Estimates, from a fitted model

Columns: ML-estimated highest phonon frequency [THz]; ML-estimated thermal conductivity k [W/(m K)]
Tb2Al0.96Er0.04Si2, 11.7, 16.6
Mn0.34Fe0.66CO3, 43.6, 3.44
K2NaBiCl6, 7.91, 0.59
K0.98Ca0.02FeMn0.04Zn0.01S1.96 (C2/c), 12.3, 3.09
AgLaTe2, 4.26, 0.90
NiO1.71Se0.29, 22.9, 4.69
KCdSiO3F (P-6m2), 30.5, 2.21
Cu9F9O12ScSr6, 20.1, 2.23
Sr2Fe0.45Ni0.55Te0.91O6 (C2/m), 22.6, 2.64
Fe5La4O18ReSr, 23.1, 2.50
Mn3NO0.1188I0.2772, 19.3, 5.5
Tm0.25Fe0.75AsO4, 29.1, 4.18
Ba0.9Ca0.1O, 9.16, 1.28
Br2NbO, 19.3, 2.13
PbPd5Si, 9.14, 29.0
Cd3Cl2O2, 14.1, 2.33
Ca2Mn(VO4)2·2H2O (P-1), 61.0, 1.98
Ho3O9ScW, 25.5, 1.54
Eu2S3 (Ia-3), 8.77, 2.07
H2SSi, 68.9, 7.5
ErRu4Si12, 14.4, 6.0
Nb0.2Ta0.8SiAs, 12.6, 10.6
H4KSV, 57.1, 2.33
Bi2WO4(TiO3)2, 27.9, 1.39